# Approximate values from a learned model for possibly hypothetical materials (not simulated directly)

Crystal, Symmetry, Theory, Largest shear thickness coupling k2 [%]
tetragonal Ba₂NiSi₂O₇, "P4̄2₁m, tetragonal", ML-r2SCAN and HSE06, 0
monoclinic Co₂SiPN₄, "C2, monoclinic", ML-r²SCAN, 3
monoclinic Zn₄Cu₂NiO₆, "Pm, monoclinic", ML-r²SCAN, 4
orthorhombic LaScGeTe₄, "Imm2, orthorhombic", ML-r2SCAN+rVV10 and r2SCAN, 9
tetragonal YBiV₂O₈, "I4̄m2, tetragonal", ML-r²SCAN, 1
rhombohedral Mg₄Bi₂TeAs₂O₁₅, "R3c, rhombohedral", ML-r²SCAN, 3
tetragonal ordered Rb₀.₅Na₀.₅TaO₃, "I4cm, tetragonal", ML-r²SCAN, 4
monoclinic BaSc₄Se₇, "Pc, monoclinic", ML-r2SCAN+rVV10 and r2SCAN, 2
tetragonal ErNi₂ScO₅, "P4̄2m, tetragonal", ML-r2SCAN+U and HSE06, 2
BaLaZnS2(BS3), P4bm, ML-r2SCAN and HSE06, 1
triclinic TlFe₇Mo₁₂O₄₈, "P1, triclinic", ML-r2SCAN+U and HSE06, 1
tetragonal Li₂CdSnTe₄, "I4̄, tetragonal", ML-r2SCAN+rVV10 and r2SCAN, 1
KLi2YGe2S7, P21, ML-r²SCAN, 2
trigonal ordered Ba₀.₅Sr₀.₅CO₃, "P321, trigonal", ML-r²SCAN, 0
tetragonal YBiV₂S₈, "I4̄m2, tetragonal", ML-r²SCAN, 1
triclinic MnGa₂OS₃, "P1, triclinic", ML-r2SCAN and HSE06, 3
orthorhombic CuTe₂SnO₆, "Amm2, orthorhombic", ML-r²SCAN, 12
orthorhombic ordered Cd₀.₂Mg₀.₈S₀.₈Se₀.₂, "Imm2, orthorhombic", ML-r2SCAN+rVV10 and r2SCAN, 5
monoclinic Se₂S, "C2, monoclinic", ML-r2SCAN+rVV10 and r2SCAN, 29
rhombohedral K₃SNF₄, "R3, rhombohedral", ML-r²SCAN, 5
tetragonal BeTe₂, "P4₁2₁2, tetragonal", ML-r²SCAN, 0
monoclinic BaMn₂O(SiO₄)₂, "C2, monoclinic", ML-r2SCAN+U and HSE06, 2
trigonal MnScInF₆, "P312, trigonal", ML-r2SCAN+U and HSE06, 4
Mg2GaSbO6, R3, ML-r²SCAN, 2
WMo3Se4O4, P3m1, ML-r2SCAN+rVV10 and r2SCAN, 0
Tb5Ga3O12, I212121, ML-r²SCAN, 0
cubic Fe₃Gd₇O₁₃Cl, "F4̄3c, cubic", ML-r2SCAN+U and HSE06, 1
hexagonal YInO₃, "P6₃cm, hexagonal", ML-r²SCAN, 0
CdZnSe2, P-4m2, ML-r²SCAN, 1
CaYNiF7, Pmn21, ML-r2SCAN+U+rVV10 and HSE06, 0
Tl4SnSb2Se, I-42m, ML-r2SCAN+rVV10 and r2SCAN, 1
CaMo2O7, P-6m2, ML-r²SCAN, 3